# Estimates from a network trained on simulations for possibly hypothetical materials (not simulated directly)

* Mn<sub>2</sub>RaO<sub>3</sub> (110) in Immm: ML-r²SCAN ionization potential 2.62 eV